According to ML-r2SCAN+rVV10, a-Te0.48Zn0.46Ti0.06O1.54 (remark: a learned potential made the glass) has a ⟨CN_cation⟩ of 4.28.
At the ML-r2SCAN+rVV10 level, a-Sn0.75Zn0.16B0.09O1.795 (remark: a learned potential made the glass) shows a ⟨CN_cation⟩ of 5.49.
At the ML-r2SCAN+rVV10 level, amorphous B38Ca32Si30 oxide (remark: a learned potential made the glass) shows a ⟨CN_cation⟩ of 4.42.
At the ML-r2SCAN+rVV10 level, amorphous Si54Co26B12P8 oxide (remark: a learned potential made the glass) shows a ⟨CN_cation⟩ of 3.96.
According to ML-r2SCAN+rVV10, a-Nb0.67Ta0.33O2.5 (remark: a learned potential made the glass) has a ⟨CN_cation⟩ of 5.56.
According to ML-r2SCAN+rVV10, amorphous Sn73Ga19Zr8 oxide (remark: a learned potential made the glass) has a ⟨CN_cation⟩ of 5.74.
At the ML-r2SCAN+rVV10 level, amorphous hafnium zirconium aluminum yttrium oxynitride (Zr/(Hf+Zr+Al+Y) = 0.22, Y/(Hf+Zr+Al+Y) = 0.18, Al/(Hf+Zr+Al+Y) = 0.17, N/(N+O) = 0.07) (remark: a learned potential made the glass) shows a ⟨CN_cation⟩ of 6.07.
According to ML-r2SCAN+rVV10, amorphous Si82Mg18 oxide (remark: a learned potential made the glass) has a ⟨CN_cation⟩ of 4.07.
At the ML-r2SCAN+rVV10 level, a-Ta0.85Hf0.09Nb0.06O2.46 (remark: a learned potential made the glass) shows a ⟨CN_cation⟩ of 5.70.
At the ML-r2SCAN+rVV10 level, amorphous lanthanum germanium oxynitride (Ge/(La+Ge) = 0.33, N/(N+O) = 0.32) (remark: a learned potential made the glass) shows a ⟨CN_cation⟩ of 5.72.
At the ML-r2SCAN+rVV10 level, amorphous Zn81Fe19 oxide (remark: a learned potential made the glass) shows a ⟨CN_cation⟩ of 4.22.
According to ML-r2SCAN+rVV10, a-Al0.76Hf0.17Lu0.07O1.59 (remark: a learned potential made the glass) has a ⟨CN_cation⟩ of 5.02.
At the ML-r2SCAN+rVV10 level, amorphous Al67Nb17C11Si5 oxide (remark: a learned potential made the glass) shows a ⟨CN_cation⟩ of 4.68.
According to ML-r2SCAN+rVV10, amorphous Zn63La28Pu9 oxide (remark: a learned potential made the glass) has a ⟨CN_cation⟩ of 4.96.
According to ML-r2SCAN+rVV10, a-Bi0.44Nb0.3Te0.26O1.93 (remark: a learned potential made the glass) has a ⟨CN_cation⟩ of 5.27.
According to ML-r2SCAN+rVV10, a-Zn0.95Ta0.05O1.07 (remark: a learned potential made the glass) has a ⟨CN_cation⟩ of 4.16.
According to ML-r2SCAN+rVV10, amorphous Co61Bi39 oxide (remark: a learned potential made the glass) has a ⟨CN_cation⟩ of 4.84.
According to ML-r2SCAN+rVV10, a-Ti0.62Nb0.26Zn0.12O2.01 (remark: a learned potential made the glass) has a ⟨CN_cation⟩ of 5.54.
According to ML-r2SCAN+rVV10, amorphous Zn46S44P10 oxide (remark: a learned potential made the glass) has a ⟨CN_cation⟩ of 4.17.
At the ML-r2SCAN+rVV10 level, amorphous Sm74B17Si9 oxynitride with 14% N (remark: a learned potential made the glass) shows a ⟨CN_cation⟩ of 5.58.
At the ML-r2SCAN+rVV10 level, a-Al0.5Ba0.29Mg0.21O1.25 (remark: a learned potential made the glass) shows a ⟨CN_cation⟩ of 5.05.
According to ML-r2SCAN+rVV10, a-Sn0.79Zr0.14Zn0.07O1.93 (remark: a learned potential made the glass) has a ⟨CN_cation⟩ of 5.89.
At the ML-r2SCAN+rVV10 level, a-B0.68Si0.18K0.14O1.45 (remark: a learned potential made the glass) shows a ⟨CN_cation⟩ of 3.97.
At the ML-r2SCAN+rVV10 level, amorphous Ta66Mg17Bi17 oxide (remark: a learned potential made the glass) shows a ⟨CN_cation⟩ of 5.64.
At the ML-r2SCAN+rVV10 level, amorphous N78Al22 oxide (remark: a learned potential made the glass) shows a ⟨CN_cation⟩ of 4.16.
According to ML-r2SCAN+rVV10, a-Ge0.78Ga0.13Ba0.09O1.85 (remark: a learned potential made the glass) has a ⟨CN_cation⟩ of 4.57.
At the ML-r2SCAN+rVV10 level, amorphous Cr36Hf34Al30 oxide (remark: a learned potential made the glass) shows a ⟨CN_cation⟩ of 5.28.
At the ML-r2SCAN+rVV10 level, a-La0.79Al0.21O1.5 (remark: a learned potential made the glass) shows a ⟨CN_cation⟩ of 6.06.
At the ML-r2SCAN+rVV10 level, amorphous silicon calcium lanthanum boron oxynitride (Ca/(Si+Ca+La+B) = 0.25, La/(Si+Ca+La+B) = 0.1, B/(Si+Ca+La+B) = 0.09, N/(N+O) = 0.8) (remark: a learned potential made the glass) shows a ⟨CN_cation⟩ of 4.64.
According to ML-r2SCAN+rVV10, a-Zr0.5Ti0.34La0.16O1.92 (remark: a learned potential made the glass) has a ⟨CN_cation⟩ of 6.40.
At the ML-r2SCAN+rVV10 level, a-Y0.63Zr0.37O1.685 (remark: a learned potential made the glass) shows a ⟨CN_cation⟩ of 6.34.
According to ML-r2SCAN+rVV10, amorphous Sn37Hf29In23Mg11 oxide (remark: a learned potential made the glass) has a ⟨CN_cation⟩ of 5.88.